Estimates, from a fitted model

Columns: ML-estimated Debye temperature [K]; ML-estimated thermal conductivity [W/(m K)]
GaRh₂Sb₂ | 280 11.9
HfNbTaN₃ | 540 18.6
Ta₂GaMo₆W₆C₂ | 350 15.0
Mo₄Pt₂La₈ | 160 1.02
EuRhSb | 210 9.6
La₂Al₂In | 270 9.3
TbNbCu | 230 15.4
CaPt2B2 | 270 26.9
CoCu3Mo4O12 | 470 2.73
CdSr5S6 | 290 2.25
Na₀.₇Al₀.₉₈Si₁.₃Ga₀.₀₁₄ (No. 129) | 400 4.06
BaCo₃O₄ | 330 2.84
Ni₀.₆₃₇₅Mg₀.₂₁₂₅V₂Se₄ (No. 12) | 260 1.96
Sm₄CoCd | 190 0.76
Ni₂CrGe | 270 11.5
NdOs2Ge2 | 280 17.1